# Approximate values from a learned model for materials that may not exist

We ran ML-r2SCAN+rVV10 on monolayer BiOBr on PtTe2 and found that its rigid work of separation is 0.2 J m-2.

We ran ML-r2SCAN+rVV10 on single-layer SnSe contacted by AuAl2(111) and found that its rigid work of separation is 1.2 J m-2.

We ran ML-r2SCAN+rVV10 on monolayer SnS on Sb(01-12) and found that its rigid work of separation is 0.4 J m-2.

We ran ML-r2SCAN+rVV10 on single-layer Bi2Se3 contacted by TaC(100) and found that its rigid work of separation is 0.7 J m-2.

When single-layer MoTe2 contacted by WSi2(110) is calculated with ML-r2SCAN+rVV10, the rigid work of separation is 1.0 J m-2.

When single-layer PtTe2 contacted by Pd(111) is calculated with ML-r2SCAN+rVV10, the rigid work of separation is 1.9 J m-2.

When single-layer MoSSe (Se side down) contacted by Ti(10-11) is calculated with ML-r2SCAN+rVV10, the rigid work of separation is 2.6 J m-2.

We ran ML-r2SCAN+rVV10 on monolayer HfSe2 on Re(10-10) and found that its rigid work of separation is 1.6 J m-2.

We ran ML-r2SCAN+rVV10 on monolayer GeSe on Cu(111) and found that its rigid work of separation is 1.2 J m-2.

We ran ML-r2SCAN+rVV10 on single-layer Bi2Te3 contacted by Sb(0001) and found that its rigid work of separation is 0.3 J m-2.

When single-layer SnO contacted by Ir(100) is calculated with ML-r2SCAN+rVV10, the rigid work of separation is 2.8 J m-2.

When single-layer WSi2N4 contacted by Pt3Sn(111) is calculated with ML-r2SCAN+rVV10, the rigid work of separation is 0.5 J m-2.